Learned estimates of DFT results for materials that may not exist

We ran ML-r2SCAN on monoclinic MnNa$_{2}$BaO$_{3}$ (100) [P2$_{1}$] and found that its r²SCAN adsorption energy of H is -0.4 eV.
We ran ML-r2SCAN+rVV10 with HSE06 band edges on Fm-3m Cu(110) on P63mc CdS(11-20), fit 2 (remark: this method failed a lab check) and found that its Φ$_{Bn}$ is 0.2 eV.
We ran ML-r2SCAN on the β-Ga$_{2}$O$_{3}$(100)–Ti$_{3}$SiC$_{2}$ interface and found that its γ$_{int}$ is -3.2 J/m².
When rhombohedral MnNiI$_{4}$ [R$\bar{3}$m] is calculated with ML-r2SCAN+U+rVV10 (remark: without LO-TO splitting), the highest Γ-point phonon frequency is 197 1/cm.